# ML estimates (not simulated directly)

Task: estimate the ML-DFT (r2SCAN) result for a neutral vacancy on the Nb sublattice in GaPt9Nb2 in P4/mmm, #123 (Nb-rich chemical potentials).
Answer: formation enthalpy 0.35 eV

Task: estimate the ML-DFT (r2SCAN) result for the (01-12) MoAlTiSc2 surface in P3m1, #156.
Answer: E_surf 1.64 J m-2